Provenance: each value below was estimated by a machine-learned model emulating the named method, and none was calculated or measured. Some random noise has been added.

For S on C's site next to interstitial Pd in 3C-SiC (F-43m), we find the ML-predicted hybrid DFT (HSE06) pair binding energy for neutral pair from neutral constituents (energy cost of separating the pair) to be about 1.07 eV.
Applied to the Ga_Si-Pt_i complex in zinc blende Si0.5Ge0.5 (compositionally ordered alloy), ML-predicted hybrid DFT (HSE06) gives the binding energy (positive if they attract) (between neutral defects) as 1.44 eV.
Entry for a layer of Ag(001) on a substrate of delafossite-structured PdCoO2(01-12) with 3.5 atoms of hydrogen per square nanometre sandwiched between them (remark: this method has passed no lab check, and failed one on pairs that react): ML-predicted r²SCAN+rVV10 relaxed interfacial work of separation = 1.4 J/m².
ML-predicted hybrid DFT (HSE06) binding energy for neutral defects (positive means attraction) for a nearest-neighbor H_i–Sr_Hf pair in HfO2 (No. 29): 5.5 eV.
The ML-predicted hybrid DFT (HSE06) E_b (positive = bound) for neutral pair from neutral constituents for substitutional Ga on the Ge site adjacent to S at an interstitial site in zincblende SiGe (#216, ordered alloy phase) is 0.3 eV.
System: Li replacing Al neighboring Mn at an interstitial site in aluminum arsenide (AlAs); functional: ML-predicted hybrid DFT (HSE06); binding energy (positive if they attract) (between neutral defects): about 2.6 eV.
ML-predicted r²SCAN+rVV10 predicts the interfacial work of separation for the Mo(110)/V-ended A15-structured V3Si(001) boundary decorated with an amount of chlorine equivalent to 0.83 ML (remark: this method has passed no lab check, and failed one on pairs that react) to be about 1.8 J/m².
The ML-predicted hybrid DFT (HSE06) prediction for the pairing energy for neutral defects (isolated defects minus complex) of a pair made of a substitutional Se impurity and a substitutional Be impurity in silicon-I is about 3.0 eV.
Question: For the Pt(111)-on-Pt-ended delafossite-structured PtCoO2(0001) interface carrying an amount of sulfur equivalent to 0.86 ML (remark: this method has passed no lab check, and failed one on pairs that react), what is the relaxed interfacial work of separation in ML-predicted r²SCAN+rVV10? Answer: 1.60 J/m².
In the case of a single germanium atom replacing Si at the interface between Mo3Ge and Si(001) (remark: an idealized interface), the segregation energy from ML-predicted DFT (r2SCAN) is about -0.1 eV.
Going by ML-predicted hybrid DFT (HSE06), the interstitial trapping energy (energy before capture minus energy after, neutral charge states throughout) for diamond-cubic germanium (Fd-3m) containing the copper interstitial attached to the vacancy-dopant cluster Bi3V should be 1.6 eV.
The ML-predicted DFT (r2SCAN) functional places the segregation energy (energy change on moving the dopant from inside the semiconductor to its most stable interface site) for interstitial boron where Zr2Cu meets Si(001) (remark: an idealized interface) at -4.3 eV.
Within the ML-predicted hybrid DFT (HSE06) approximation, the binding energy (neutral defects, isolated defects minus complex) for Pt replacing Si complexed with a Si-site vacancy in zircon-type ZrSiO<sub>4</sub> takes the value about 4.27 eV.
